Surrogate-model predictions for real and hypothetical materials

ML-r2SCAN gives monoclinic ordered Ta0.5Nb0.5As2 (space group Cm, monoclinic) a bulk elastic modulus of 141 GPa.